Predictions of a model fitted to DFT:

Task: estimate the ML-r²SCAN result for a (101̄1)-oriented B₂Na₃Nb₃O₁₂ surface (P6̄2m, No. 189) (from the bulk band edges).
Answer: ionisation energy 6.64 eV

Q: What does ML-HSE06 give for the (010) surface of platinum vanadium oxide PtV₂O₆ (C2/m, No. 12) (from the bulk band edges)?
A: The ionisation energy is 6.80 eV.

Task: estimate the ML-HSE06 result for a (011)-oriented GeMg₂Se₃ surface (Immm, No. 71) (from the bulk band edges).
Answer: ionisation energy 4.86 eV

Task: estimate the ML-HSE06 result for a (011)-oriented barium orthogermanate surface (P2₁/c, No. 14) (from the bulk band edges).
Answer: ionisation energy 6.03 eV

Q: What does ML-r²SCAN give for the (201) surface of cesium rhodium fluoride Cs₃RhF₇ (P4/mbm, No. 127) (from the bulk band edges)?
A: The ionisation energy is 5.81 eV.

Task: estimate the ML-HSE06 result for the (31-1) surface of KTlTe (C2/m) (from the bulk band edges).
Answer: ionisation energy 4.21 eV

Q: What does ML-HSE06 give for the (001) surface of silver magnesium aluminum sulfide AgMg₂AlS₄ (I4̄2m, No. 121) (from the bulk band edges)?
A: The ionisation energy is 7.90 eV.

Task: estimate the ML-HSE06 result for a (111)-oriented magnesium fluoride surface (Fm3̄m, No. 225) (from the bulk band edges).
Answer: ionisation energy 10.58 eV

Q: What does ML-HSE06 give for a (0001)-oriented C₂CsFeO₆ surface (R3̄, No. 148) (from the bulk band edges)?
A: The ionisation energy is 5.21 eV.

Q: What does ML-r²SCAN give for the (041) surface of Ba5In2Sb6 (Pbam) (from the bulk band edges)?
A: The ionisation energy is 3.52 eV.

Task: estimate the ML-HSE06 result for a (221)-oriented Mg₇S₁₀SeSr₄ surface (Cmc2₁, No. 36) (from the bulk band edges).
Answer: ionisation energy 5.75 eV

Q: What does ML-r²SCAN give for the (100) surface of Sr2AlVO6 (Fm-3m) (from the bulk band edges)?
A: The ionisation energy is 4.78 eV.